At the ML-r2SCAN level, amorphous Ni40Al36Hf24 oxide (remark: a learned potential made the glass) shows a static relative permittivity of 13.0. According to ML-r2SCAN, a-SiO₂-TeO₂ (molar ratio 62:38) (remark: a learned potential made the glass) has a static relative permittivity of 8.1. According to ML-r2SCAN, a-Si₀.₈₁Lu₀.₁₂Zr₀.₀₇O₀.₇N₀.₈₂ (remark: a learned potential made the glass) has a static relative permittivity of 9.0. At the ML-r2SCAN level, a-TiO₂–K₂O (85.1 mol% TiO₂, 14.9 mol% K₂O) (remark: a learned potential made the glass) shows a static relative permittivity of 21.3. According to ML-r2SCAN, amorphous Ge32In13Te47Se8 (remark: a learned potential made the glass) has a static relative permittivity of 26.6. At the ML-r2SCAN level, amorphous Al87Zr13 oxynitride with 24% N (remark: a learned potential made the glass) shows a static relative permittivity of 11.0. According to ML-r2SCAN, a-Ge₅₈Te₂₇Se₉Sb₆ (remark: a learned potential made the glass) has a static relative permittivity of 27.7. At the ML-r2SCAN level, a-C₉H₂₆N₃₆Si₂₉ (1.886 g/cm3) (remark: a learned potential made the glass) shows a static relative permittivity of 5.29. At the ML-r2SCAN level, amorphous Si63Al37 oxynitride with 39% N (remark: a learned potential made the glass) shows a static relative permittivity of 7.29. At the ML-r2SCAN level, a-Ta₀.₈₁Si₀.₁₉O₂.₁₃N₀.₁₈ (remark: a learned potential made the glass) shows a static relative permittivity of 15.5. At the ML-r2SCAN level, a-Hf₀.₈₉Ta₀.₁₁O₁.₅₅N₀.₃₄ (remark: a learned potential made the glass) shows a static relative permittivity of 21.8. According to ML-r2SCAN, a-TiO₂–SiO₂–SrO (63 mol% TiO₂, 20 mol% SiO₂, 17 mol% SrO) (remark: a learned potential made the glass) has a static relative permittivity of 17.7. According to ML-r2SCAN, a-Zr₀.₈₉In₀.₁₁O₁.₆₁N₀.₂₂ (remark: a learned potential made the glass) has a static relative permittivity of 24.8. According to ML-r2SCAN, a-S₅₆Ge₂₉Sb₁₅ (remark: a learned potential made the glass) has a static relative permittivity of 14.5. According to ML-r2SCAN, a-HfO₂–Al₂O₃–ZrO₂–SiO₂ (79.4 mol% HfO₂, 5.8 mol% Al₂O₃, 7.4 mol% ZrO₂, 7.4 mol% SiO₂) (remark: a learned potential made the glass) has a static relative permittivity of 17.1. According to ML-r2SCAN, a-B₂O₃–P₂O₅–Al₂O₃–HfO₂ (37.9 mol% B₂O₃, 33 mol% P₂O₅, 23.3 mol% Al₂O₃, 5.8 mol% HfO₂) (remark: a learned potential made the glass) has a static relative permittivity of 4.50. At the ML-r2SCAN level, a-BaO–GeO₂–SiO₂ (47 mol% BaO, 32 mol% GeO₂, 21 mol% SiO₂) (remark: a learned potential made the glass) shows a static relative permittivity of 11.1. At the ML-r2SCAN level, amorphous Si44Ba30P15Zn11 oxide (remark: a learned potential made the glass) shows a static relative permittivity of 8.3. At the ML-r2SCAN level, amorphous Ge19Se62Te19 (remark: a learned potential made the glass) shows a static relative permittivity of 11.3. According to ML-r2SCAN, a-HfO₂–Ta₂O₅–SiO₂ (60 mol% HfO₂, 17.6 mol% Ta₂O₅, 22.4 mol% SiO₂) (remark: a learned potential made the glass) has a static relative permittivity of 14.4. At the ML-r2SCAN level, a-Se₄₀As₃₈Ge₂₂ (remark: a learned potential made the glass) shows a static relative permittivity of 12.2. At the ML-r2SCAN level, a-Al₂O₃–B₂O₃–SiO₂ (43.5 mol% Al₂O₃, 30.4 mol% B₂O₃, 26.1 mol% SiO₂) (remark: a learned potential made the glass) shows a static relative permittivity of 5.73. According to ML-r2SCAN, a-B₀.₇₁La₀.₂₂Al₀.₀₇O₀.₈₅N₀.₄₄ (remark: a learned potential made the glass) has a static relative permittivity of 10.1. According to ML-r2SCAN, a-Lu₂O₃–HfO₂–TiO₂ (29.9 mol% Lu₂O₃, 40.3 mol% HfO₂, 29.9 mol% TiO₂) (remark: a learned potential made the glass) has a static relative permittivity of 18.8.